- amorphous Zn41Co35Al24 oxide: ML-r2SCAN+rVV10 (remark: a learned potential made the glass) mass density (ρ) 4.84 g/cm3
- amorphous W59Si41 oxynitride with 41% N: ML-r2SCAN with HSE06's shift (remark: a learned potential made the glass; this method failed a lab check) estimated E$_{g}$ (Tauc) 3.24 eV
- Fe(110) on BeAl2O4(100) (olivine structure): ML-r2SCAN+rVV10 (remark: this method failed a lab check) separation work 1.96 J/m²
- β-Al$_{0.25}$In$_{0.25}$Ga$_{1.5}$O$_{3}$–β-(Al$_{x}$Ga$_{1-x}$)$_{2}$O$_{3}$ (x = 0.625) heterointerface on a (010) β-In$_{0.25}$Ga$_{1.75}$O$_{3}$ substrate: an ML model of a dielectric-dependent hybrid with spin–orbit coupling (remark: this method failed a lab check) conduction-band edge of β-Al$_{1.25}$Ga$_{0.75}$O$_{3}$ above that of β-Al$_{0.25}$In$_{0.25}$Ga$_{1.5}$O$_{3}$ 1.19 eV
- In0.125Ga0.875As/AlAs0.875Sb0.125 on GaAs(001): ML-HSE06 with spin–orbit coupling (remark: this method failed a lab check) conduction-band edge of AlAs$_{0.875}$Sb$_{0.125}$ above that of In$_{0.125}$Ga$_{0.875}$As 0.19 eV
- triclinic CrAgRbO$_{4}$ [No. 2], N$_{O}$, in the growth that favours it most: ML-r2SCAN with HSE06 band edges (remark: further charges may be stable) formation energy for E$_{F}$ in the middle of the band gap 3.87 eV
- P-1 HfZrO4(110) [baddeleyite (110)] on P-3m1 BaMg2Sb2(0001): ML-r2SCAN+rVV10 (remark: this method failed a lab check) ideal work of separation (W$_{sep}$) 1.26 J/m²
- orthorhombic Rh$_{4}$RuCo [No. 47]: ML-r²SCAN ω$_{p}$ 5.28 eV
- trigonal ordered Sr$_{0.5}$Ca$_{0.5}$AuGe [No. 164]: ML-r²SCAN estimated bandgap energy 0.00 eV
- ZnO(10$\bar{1}$0) covered by Tm: ML-r2SCAN with HSE06 band edges (remark: this method failed a lab check; 4f levels left out) electron injection barrier -0.14 eV
- triclinic KSe$_{4}$S$_{5}$ [No. 2]: ML-r2SCAN+rVV10 bulk modulus B$_{0}$ 12.9 GPa
- orthorhombic LaRb$_{2}$Cl$_{5}$ [No. 62], V$_{Cl}$ (q = 0), Cl-rich: ML-r2SCAN+rVV10 E$_{f}$ 4.59 eV
- Zn(0001)–InSe monolayer interface: ML-r2SCAN+rVV10 ideal work of separation (unrelaxed) 0.35 J/m²
- Sc4Ti3BeO13 [Fdd2]: ML-r²SCAN static dielectric constant ε$_{0}$ 31.3
- KN$_{3}$(112) on top of SnSe(010) (Cmcm): ML-r2SCAN+rVV10 with HSE06 band edges valence-band edge of KN$_{3}$ above that of SnSe -1.93 eV
- monoclinic HgAg$_{2}$GeS$_{4}$ [No. 7], La$_{Hg}$: ML-DD-RSH-CAM (remark: further charges may be stable) (+/0) thermodynamic transition level above the valence band edge 1.94 eV